| Formula | Symmetry | Theory | Predicted band gap [eV] |
|---|---|---|---|
| Y2Zr2SnPd15 | R3m | ML-r2SCAN | 0.00 |
| Sr2Au3Ga4In | P-4m2, no. 115 | ML-r2SCAN | 0.00 |
| SiGe3Mo4O8 | P-6m2, no. 187 | ML-r2SCAN | 0.00 |
| La2Mg3W9N4 | P2/c | ML-vdW-DF-cx | 0.00 |
| Cu3MnInSnO6 | C2, no. 5 | ML-r²SCAN+U | 0.93 |
| In20Si4P15 | I-4m2, no. 119 | ML-r2SCAN | 0.00 |
| ordered Ba0.5Sr0.5Zn5 | Pmmm, no. 47 | ML-r2SCAN | 0.00 |
| K2Li4Fe3P6H3O24 | P21, no. 4 | ML-r²SCAN+U | 2.67 |
| CaMgTi2Sn2 | P3m1 | ML-r2SCAN | 0.00 |
| YHf21As28Pd28 | Immm, no. 71 | ML-r2SCAN | 0.00 |
| MgCo3B2 | P6/mmm | ML-r2SCAN | 0.00 |
| ZrNiRuPd | F-43m, no. 216 | ML-r2SCAN | 0.00 |